Approximate values from a learned model for known or invented materials

formula  symmetry  system  theory  result
TaSi2 deposited on GaN(10-10)  -  -  ML-r2SCAN meta-GGA  γ_int 1.91 J m⁻²
LaZrV3Ir  P63/mmc  (10-10) facet  an ML model of the study of adsorption in HSE06 (starting from r2SCAN's structures)  energy of adsorption of NH3 from the Heyd–Scuseria–Ernzerhof (HSE06) functional -1.07 eV